Read every value below as a machine-learned estimate of what the stated method would give, not as a calculation or measurement. Some random noise has been added.

When the complex formed when interstitial vanadium joins a vacancy whose nearest neighbours include four B in Ge is treated with surrogate HSE06, the incremental binding energy (separate cluster and interstitial minus the combined complex, all neutral) is about 4.2 eV.
The value we adopt for the surrogate HSE06 binding energy of the Zn-on-Ge substitution directly beside an interstitial Zr atom in germanium (remark: all defects neutral) is 1.9 eV.
The complex binding energy (sum of the two neutral formation energies minus that of the neutral pair) obtained with surrogate HSE06 for Ge containing the Be_Ge substitutional defect and Ag on a host lattice site as nearest neighbours is 0.9 eV.
In surrogate HSE06, the vacancy-dopant cluster binding energy (amount by which the neutral cluster lies below all its isolated neutral parts) associated with a vacant site bordered by three Ga and one Mg in substitutional positions in germanium is about 3.2 eV.
